Estimates, from a fitted model

Columns: ML-estimated fundamental band gap [electron volts]; ML-estimated bulk modulus [GPa]
lanthanum yttrium hydride (La0.6Y0.4H3) 2.19 71
magnesium terbium oxide (MgTb2O4) 5.29 140
KAl0.04Ga0.96Si2O6 6.61 74
rubidium calcium bismuth sulfide (Rb3CaBi9S16) 1.15 31
Ge0.05C0.95 4.34 330
SnSe0.96Te0.04 0.81 34
KBa2BCl2O3 (R32) 6.01 35
Ho2Sc2Mo3Cl2O14 3.14 70
cesium chromium sulfide (CsCrS2) 1.65 44
lithium niobium oxide (Li5NbO5) 4.68 90
Ba7As2W4O24 3.76 78
SnP1.98Ge0.02S6 2.28 24
CoFe(TiO3)2 1.66 170
Bi0.46Sb1.54Se2.22S0.78 1.04 33
MoS1.07Se0.93 1.69 52
Ge0.2Te0.02Pb0.8Se0.98 0.34 45
SeGeO4 4.91 36
Cd0.06In0.9Te0.1As0.94 0.55 57
GeBrO (Pmmn, no. 59) 3.78 19
potassium iron molybdenum oxide (KFeMo2O6) 1.06 110
InAsH4O6 4.55 45
rubidium sodium niobium oxide (Rb2NaNbO4) 4.80 38
neodymium technetium sulfide (Nd2Tc2S7) 0.93 90
RuTe0.24O2.76 0.57 220